About these data: all values are estimated by a machine-learned model of the named method and are neither calculated nor measured. Some random noise has been added.

Surrogate HSE06 | one C atom in an interstitial position with one Se atom in place of a host C atom as its nearest neighbour in 3C-SiC | neutral-pair binding energy (positive when the pair is more stable than its separate neutral parts) | about 0.9 eV
Within the surrogate r2SCAN approximation, the bulk-to-interface segregation energy for an interface between LaSn3 and Si(110) containing the H interstitial (remark: an idealized interface) takes the value -1.75 eV.
The predicted impurity-modified work of separation for Rh(111) on LaAlO3(10-10) (rhombohedral perovskite structure) with a sheet density of 7.9e14 Cl atoms per cm² where the two meet (remark: not checked against measurements), using surrogate r2SCAN, is 0.3 J/m².
According to surrogate r2SCAN, the relaxed work of separation (cost per unit area of detaching the film, with the impurity on the more favourable face) for Cr(110) on orthorhombic perovskite-type LaScO3(100) with an amount of H equivalent to 1/4 ML trapped beneath the film (remark: not checked against measurements) equals about 1.68 J/m².
In this work, the relaxed film-substrate work of separation for the AgMg(110)-on-CoSi2(111) (fluorite structure) interface carrying 4.9e14 atoms/cm² of N (remark: this method has passed no lab check, and failed one on pairs that react) at the surrogate r2SCAN+rVV10 level is 2.7 J/m2.
Property: best-site segregation energy (interface minus semiconductor interior); system: one Li atom in an interstitial position at the buried interface of Er3Si5-covered Ge(110) (remark: an idealized interface); surrogate r2SCAN value: -0.8 eV.
Our surrogate HSE06 estimate of the pair binding energy for the N-on-Ge substitution adjacent to an extra Cr atom between lattice sites in germanium (remark: all defects neutral) is 3.11 eV.
In this work, the relaxed work of separation for the Bi(0001)/Ti-ended TiB2(0001) (aluminium diboride structure) junction incorporating an amount of C equivalent to 2.29 ML (remark: this method has passed no lab check, and failed one on pairs that react) at the surrogate r2SCAN+rVV10 level is about 0.7 J/m².
In this work, the impurity-modified work of separation for Ni(001) on SrO(001) (rock salt structure) with C at a dose of 1.1e15 cm^-2 trapped beneath the film (remark: this method failed a lab check: a work of adhesion's change between two substrates) at the surrogate r2SCAN+rVV10 level is 0.86 J/m2.
